Output of a DFT surrogate for real and hypothetical materials (not first-principles results):

We ran ML-r2SCAN on ZrW4Ir5 (P4/mmm) and found that its C13 is 205 GPa.

When tetragonal Ca₅HfMg₄Zn₆Te₄ (P4̄) is calculated with ML-r2SCAN, the predicted band gap including spin-orbit coupling is 0.03 eV.

We ran ML-r²SCAN+rVV10 on LiCa2MnAgSn2Te6 (P21/c) and found that its predicted minimum vertical gap between the valence and conduction bands is 1.05 eV.

When the point defect F_O in cubic lutetium gallium garnet (Ia3̄d) (in the growth limit that most favours this defect) is calculated with ML-r²SCAN with HSE06 band edges (remark: further charges may be stable), the formation energy E_f of the defect with charge 0 for a Fermi level at the top of the valence band is 2.29 eV.

We ran ML-r²SCAN with HSE06 band edges on AlAs(001) contacted by Ni₃Sb (remark: this method failed a lab check) and found that its hole injection barrier is 1.07 eV.

We ran ML-r²SCAN+U on orthorhombic K₂NiMn₂O₆ (Cmce) and found that its spacing of the two lowest conduction bands in the spin channel of the CBM is 0.03 eV.

When triclinic Rb₂Cd₂Cu₂PdPbBr₁₂ (P1̄) is calculated with ML-HSE06, the predicted minimum direct band gap with spin-orbit coupling is 1.94 eV.

When tetragonal Mg₃Co₂CuAg₂ (P4/nmm) is calculated with ML-r2SCAN, the largest gap in the phonon spectrum is 11 cm^-1.